Estimated by a model fitted to DFT

With surrogate r2SCAN, we obtain for As interstitial in the +3 charge state in Si in Fd-3m (diamond-cubic) a migration barrier of 1.32 eV.